Surrogate-model predictions

compound; space group; case; functional; result
β-Ga2O3; -; Ta substituting for Ga beside Cu in place of one Ga atom; ML-estimated HSE06; stabilization energy of the pair in Cu_Ga(0) + Ta_Ga(+2) → Cu_Ga–Ta_Ga(+2) 0.33 eV
zinc-blende InP; -; single O interstitial in the first coordination shell of Cl at a site normally held by P; ML-estimated HSE06; binding energy of the pair in charge state 0 0.38 eV
θ-Al2O3; C2/m; C on Al's site next to In on Al's site; ML-HSE06; binding energy (positive if they attract) (C_Al(-1) + In_Al(0) → C_Al–In_Al(-1)) 0.37 eV
C; Fd-3m; V_C-Fe_i complex; estimated HSE06; binding energy (positive if they attract) (v_C(-1) + Fe_i(0) → v_C–Fe_i(-1)) 7.22 eV